These calculated values have been blurred a little, so none is exact.

Property: energy of segregation from the germanium interior to the interface; system: interfacial Cl_i in Si₀.₅Ge₀.₅/Ge(001) (sheet concentration of 0.78×10¹⁴ atoms/cm²) (remark: the alloy is an ordered stand-in); approximate r²SCAN value: about -0.16 eV.
The entry for the magnesium silicide (111)/Ca₃Ti₂O₇(100) interface records the approximate r2SCAN+rVV10 with HSE06 band edges band offset VBM(film) − VBM(substrate) as about 3.6 eV.
The entry for Zn incorporated on the Sn sublattice adjacent to N incorporated on the O sublattice in rutile SnO₂ records the approximate r²SCAN (0/2+) level relative to the valence band maximum as 1.04 eV.
Applied to the In₀.₅Al₀.₅P/In₀.₅Ga₀.₅P(001) heterostructure with an interfacial P atom replaced by As (sheet concentration of 1.55×10¹⁴ atoms/cm²), approximate HSE06 gives the impurity segregation energy (interface minus bulk In₀.₅Ga₀.₅P) as about 0.00 eV.
With the approximate HSE06 functional, the E_b (energy cost of separating the pair) for neutral pair from neutral constituents for Zr incorporated on the Al sublattice adjacent to Y incorporated on the Al sublattice in AlN works out to 0.12 eV.
As for V₃Sn(110) on an aluminum arsenide (110) substrate (remark: this method failed a lab check: a barrier's change between two metals on one substrate), the Schottky barrier to the valence band with approximate r2SCAN+rVV10 with HSE06 band edges comes out at 1.46 eV.
In approximate r2SCAN+rVV10 with HSE06 band edges, the band offset CBM(top layer) − CBM(bottom layer) associated with the 2D heterostructure PtSeS/PtTeSe is -0.54 eV.
Applied to Al on Sc's site next to a vacancy of O in cubic Sc2O3 (Ia-3), approximate r²SCAN gives the minimum computed energy of the pair at 4.18 Å relative to the pair at its shortest separation (total charge +2) as 0.8 eV.
Question: For Fe hopping between interstitial positions in GaN (doubly positive, unpaired electrons: 4), what is the migration barrier within the (0 0 1) plane in approximate HSE06? Answer: 1.44 eV.
Q: What is the approximate r²SCAN band offset VBM(In₀.₂₅Ga₀.₇₅As) − VBM(GaAs) for the interface of In0.25Ga0.75As on GaAs(001)? A: about 0.19 eV.
Applied to cadmium sulfide (10-10) covered by HfW₂ (remark: this method failed its lab check), approximate r2SCAN with HSE06 band edges gives the Schottky barrier to the valence band as 1.82 eV.
